Surrogate-model predictions for possibly hypothetical materials (not simulated directly).

ML-r2SCAN predicts that the Fe4Al3Si (1-22) surface (P-1) has a work function of 4.51 eV.
ML-r2SCAN, quasi-harmonic to first order predicts that Y2Cu9Ru2Rh5 (P1) has a mean linear thermal expansion at 300 K by r2SCAN of 10.6 10⁻⁶/K.
ML-r2SCAN+U gives a neutral O vacancy in Ba2CoGe2O7 (C2/c) (O-rich) a formation energy of 3.58 eV.
ML-r2SCAN+rVV10 with HSE06 band edges predicts that Br vacancy in Cs3Bi2I6Br3 (P-3m1) (remark: further charges may be stable) has a transition level above valence band (0/-1) of 2.28 eV.